# Values estimated by a neural network for materials that may not exist

At the ML-r²SCAN+rVV10 with HSE06 band edges level, Ge(100) [Fd3̄m]/AlInN₂(010) [Pmc2₁] [wurtzite (10-10)] shows a valence offset (film less substrate) of 2.00 eV.

At the ML-r²SCAN+rVV10 with HSE06 band edges level, ZrMo₂O₈(201̄) [C2/c]/CsO(011) [Immm] shows a valence offset (film less substrate) of -3.20 eV.

At the ML-r²SCAN+rVV10 with HSE06 band edges level, TlInS₂(0001) [P6₃/mmc]/AlInN₂(010) [Pmc2₁] [wurtzite (10-10)] shows a valence offset (film less substrate) of 1.21 eV.

According to ML-r²SCAN+rVV10 with HSE06 band edges, CaSnO₃(011̄2) [R3̄]/CuInTe₂(103) [I4̄2d] has a valence offset (film less substrate) of -3.12 eV.